# Machine-learning estimates

According to ML-DFT (r2SCAN), the (110) surface of monoclinic Al2In4AgLi5Te12 (space group C2, monoclinic) has a γ_surf of 0.33 J m-2. According to ML-r²SCAN with HSE06 band edges, a F-on-S substitution in monoclinic Mg6SeS5 (space group C2/m, monoclinic) (remark: further charges may be stable) has a donor level (0/+1) above Ev of 3.48 eV. At the ML-DFT (r2SCAN) level, CaYNi2Al4 (space group Amm2) shows a formation energy from the elements of -0.57 eV atom⁻¹. At the ML-DFT (r2SCAN) level, Nb-doped hcp-Co at 800 K shows a free energy of grain boundary segregation of -0.48 eV. At the ML-DFT (r2SCAN) level, Re3B on SiGe(001) shows an interface energy E_int of 1.55 J m-2. At the ML-DFT (r2SCAN) level, the (001) surface of orthorhombic AuRa2P (space group Immm, orthorhombic) shows a γ_surf of 0.37 J m-2. At the ML-r²SCAN+rVV10 level, monoclinic ordered BaTe0.25Se0.25S0.5 (space group P2/m, monoclinic) shows a formation energy from the elements of -2.32 eV atom⁻¹. According to an ML model of the study of a defect (r²SCAN+rVV10, against HSE06's band edges), P on Si's site in SiS2 (space group Ibam) (remark: further charges may be stable) has a ΔHf of the defect at EF = E_VBM + Eg/2 in its most favorable growth limit of 1.12 eV. According to ML-r²SCAN+rVV10, tetragonal NbP(101) grown on tetragonal HfO2(100), fit 3 (remark: this method failed a lab check) has an interfacial work of separation of 1.57 J m-2. At the ML-r²SCAN+rVV10 level, Ga(010) deposited on Na2O(111) (remark: this method failed a lab check) shows an interfacial work of separation of 0.46 J m-2. According to ML-DFT (r2SCAN), rhombohedral MnZnGeS (space group R3m, rhombohedral) has an electron band mass of 0.82 m0. According to ML-r²SCAN+rVV10, 62ZnO·38SiO2 glass (remark: a learned potential made the glass) has a mass density of 4.06 g/cc.